Learned estimates of DFT results (not first-principles results).

Calculations on TiRu7O16 in No. 71 with ML-r²SCAN yield a low-frequency dielectric constant of 35.
Calculations on SrAcFeTaO6 in No. 1 with ML-r2SCAN+U and HSE06 yield a low-frequency dielectric constant of 25.
Calculations on SrHfPO5 in P2 with ML-r2SCAN+U and HSE06 yield a low-frequency dielectric constant of 12.
With ML-r2SCAN+U and HSE06, we obtain for Mg3Ti2IrO9 in No. 9 a low-frequency dielectric constant of 24.
Calculations on AgPS2 in No. 72 with ML-HSEsol yield a low-frequency dielectric constant of 9.
With ML-r2SCAN and r2SCAN+rVV10, we obtain for ordered Cs0.5K0.5Se in No. 59 a low-frequency dielectric constant of 6.3.
Calculations on Y2SiO5 in No. 15 with ML-r²SCAN yield a low-frequency dielectric constant of 11.
With ML-HSEsol, we obtain for FeAsSe in No. 14 a low-frequency dielectric constant of 29.